Surrogate-model predictions for materials that may not exist (not simulated directly):

Cd$_2$OTe [I$\bar{4}$2d], cadmium-site vacancy ($\mathrm{V_{Cd}}$) by ML-HSE06 (remark: further charges may be stable) -> charge-state transition level (0/+) referenced to the VBM 0.36 eV
RbBS$_3$ [P2$_1$/c], vanadium substitutional on sulfur by ML-HSE06 (remark: further charges may be stable) -> charge-state transition level (0/+) referenced to the VBM 1.18 eV
Gd$_2$CaO$_4$ [Pnma], nitrogen substitutional on oxygen ($\mathrm{N_{O}}$) by ML-HSE06 (remark: further charges may be stable) -> charge-state transition level (0/+) referenced to the VBM 1.36 eV
CaGeO$_3$ [Pnma], nitrogen substitutional on oxygen ($\mathrm{N_{O}}$) by ML-r²SCAN with HSE06 band edges (remark: further charges may be stable) -> charge-state transition level (0/+) referenced to the VBM 1.41 eV
SiSe$_2$ [Ibam], nitrogen substitutional on selenium ($\mathrm{N_{Se}}$) by ML-r²SCAN+rVV10 with HSE06 band edges (remark: further charges may be stable) -> charge-state transition level (0/+) referenced to the VBM 0.27 eV
Ti$_7$PbO$_{16}$ [C2], native lead interstitial ($\mathrm{Pb_{i}}$) by ML-r²SCAN with HSE06 band edges (remark: further charges may be stable) -> charge-state transition level (0/+) referenced to the VBM 2.98 eV
TiZrPb$_2$O$_6$ [R3], scandium substitutional on lead ($\mathrm{Sc_{Pb}}$) by ML-DD-RSH-CAM (remark: further charges may be stable) -> charge-state transition level (0/+) referenced to the VBM 3.34 eV
Ca2GeO4 [Pnma], interstitial O by ML-HSE06 (remark: further charges may be stable) -> charge-state transition level (0/+) referenced to the VBM 1.16 eV
NbK$_3$Se$_4$ [Pnma], rhodium substitutional on niobium ($\mathrm{Rh_{Nb}}$) by ML-DD-RSH-CAM (remark: further charges may be stable) -> charge-state transition level (0/+) referenced to the VBM 0.64 eV
CsPtHF$_6$ [Cmm2], native fluorine interstitial ($\mathrm{F_{i}}$) by ML-r²SCAN with HSE06 band edges (remark: further charges may be stable) -> charge-state transition level (0/+) referenced to the VBM 1.02 eV
PtS [P42/m], I on S's site by ML-HSE06 (remark: further charges may be stable) -> charge-state transition level (0/+) referenced to the VBM 1.25 eV
ScCuO$_2$ [R$\bar{3}$m], zirconium substitutional on scandium ($\mathrm{Zr_{Sc}}$) by ML-DD-RSH-CAM (remark: further charges may be stable) -> charge-state transition level (0/+) referenced to the VBM 3.55 eV
Al$_4$CaS$_7$ [Pmn2$_1$], gold substitutional on calcium ($\mathrm{Au_{Ca}}$) by ML-r²SCAN with HSE06 band edges (remark: further charges may be stable) -> charge-state transition level (0/+) referenced to the VBM 0.99 eV
AlCd$_2$AgS$_4$ [I$\bar{4}$2m], lanthanum substitutional on silver ($\mathrm{La_{Ag}}$) by ML-HSE06 (remark: further charges may be stable) -> charge-state transition level (0/+) referenced to the VBM 2.40 eV
BaThO3 [P21/m], interstitial O by ML-HSE06 (remark: further charges may be stable) -> charge-state transition level (0/+) referenced to the VBM 0.46 eV
Sr2MgBiSb [Cmc21], Cr on Mg's site by ML-r²SCAN+rVV10 with HSE06 band edges (remark: further charges may be stable) -> charge-state transition level (0/+) referenced to the VBM 0.06 eV
Cu2CdGeTe2Se2 [C2], Gd on Cu's site by ML-HSE06 (remark: further charges may be stable; 4f levels left out) -> charge-state transition level (0/+) referenced to the VBM 0.71 eV
GaRuN$_2$ (gallium ruthenium nitride) [Pmc2$_1$], dysprosium substitutional on ruthenium by ML-r²SCAN with HSE06 band edges (remark: further charges may be stable; 4f levels left out) -> charge-state transition level (0/+) referenced to the VBM 0.48 eV
columbite-type Nb$_2$CdO$_6$, hydrogen interstitial ($\mathrm{H_{i}}$) by ML-DD-RSH-CAM (remark: further charges may be stable) -> charge-state transition level (0/+) referenced to the VBM 4.73 eV
Sr$_3$Ba$_3$Sb$_2$N$_2$ [P6$_3$/mmc], lithium substitutional on strontium ($\mathrm{Li_{Sr}}$) by ML-r²SCAN+rVV10 with HSE06 band edges (remark: further charges may be stable) -> charge-state transition level (0/+) referenced to the VBM 0.01 eV
V$_2$ZrCaO$_8$ [I$\bar{4}$m2], niobium substitutional on zirconium ($\mathrm{Nb_{Zr}}$) by ML-r²SCAN with HSE06 band edges (remark: further charges may be stable) -> charge-state transition level (0/+) referenced to the VBM 3.15 eV
AlLuO$_3$ [R$\bar{3}$c], native oxygen interstitial ($\mathrm{O_{i}}$) by ML-DD-RSH-CAM (remark: further charges may be stable) -> charge-state transition level (0/+) referenced to the VBM 1.57 eV
Al$_2$Cd$_2$LiNaF$_{12}$ [P321], lithium-site vacancy ($\mathrm{V_{Li}}$) by ML-HSE06 (remark: further charges may be stable) -> charge-state transition level (0/+) referenced to the VBM 0.35 eV
ordered Ge$_{0.3125}$Si$_{0.6875}$ [Cm], phosphorus substitutional on germanium ($\mathrm{P_{Ge}}$) by ML-r²SCAN with HSE06 band edges (remark: further charges may be stable) -> charge-state transition level (0/+) referenced to the VBM 1.02 eV